Mg5Be6Ge4S15 (space group C2/c)
functional: ML-r²SCAN
Fröhlich coupling constant α for holes: 2.02

monoclinic YAcO4 (space group No. 13)
functional: ML-r²SCAN
Fröhlich coupling constant α for holes: 4.4

cubic La3Ga5O12 (space group No. 230)
functional: ML-r²SCAN
Fröhlich coupling constant α for holes: 5.0

Li2ZnCl4 (space group Fd-3m)
functional: ML-r²SCAN
Fröhlich coupling constant α for holes: 5.4